Machine-learning estimates, not calculations

Formula & Method & Remark & Ideal work of separation [J m⁻²] \\
\hline
cubic FeRh(100) covered by D0a TaNi3(010) & surrogate r2SCAN+rVV10 & - & 4.67 \\
CrB-type NiB(111) covered by orthorhombic CoGe2(111) & surrogate r2SCAN+rVV10 & - & 2.31 \\
Cu(001)/tungsten carbide-type TaN(10−10) & surrogate r2SCAN+rVV10 & this method has passed no lab check, and failed one on pairs that react & 2.13 \\
fluorite-type PtIn2(111) covered by L12 CuAu3(110) & surrogate r2SCAN+rVV10 & - & 2.2 \\
P-6m2 MoC(10-11) on R-3m Bi4Se3(0001) & surrogate r2SCAN+rVV10 & - & 1.44 \\
fcc Au(100) covered by cubic TiRu(100) & surrogate r2SCAN+rVV10 & - & 4.1 \\
orthorhombic CaAg(010) covered by cubic NiAl(110) & surrogate r2SCAN+rVV10 & - & 1.86 \\
orthorhombic HfTe5(010) covered by hexagonal TaB2(0001) & surrogate r2SCAN+rVV10 & - & 1.6 \\
rhombohedral Sb2Te3(0001) covered by fcc Au(110) & surrogate r2SCAN+rVV10 & this method failed a lab check: work of separation & 0.97 \\
P21/m Pt6Si5(001) on F-43m AlSb(110) & surrogate r2SCAN+rVV10 & this method failed a lab check: work of separation & 1.87 \\
tetragonal Cu2CdSiTe4(001) covered by tetragonal CdZnTe2(100) [zincblende (110)] & surrogate r2SCAN+rVV10 & - & 0.33 \\
orthorhombic Nb2B3(111) covered by tetragonal CuAu(001) & surrogate r2SCAN+rVV10 & - & 3.46 \\